Surrogate-model predictions

surrogate r2SCAN+rVV10 predicts that a hexagonal Ho(10-10)/tetragonal ZrAl3(001) stack has a work of separation W_sep of 2.9 J/m2.
surrogate r2SCAN+rVV10 predicts that a film of Cu(001) on tungsten carbide-type MoC(10−10) (remark: this method has passed no lab check, and failed one on pairs that react) has a work of separation W_sep of 3.8 J/m2.